Machine-learning estimates, not calculations

ML-predicted r²SCAN+rVV10 predicts that Ti$_{2}$GaC(10$\bar{1}$0) grown on AgScO$_{2}$(01$\bar{1}$2) (remark: this method failed a lab check: work of separation) has a work of separation of 1.8 J/m².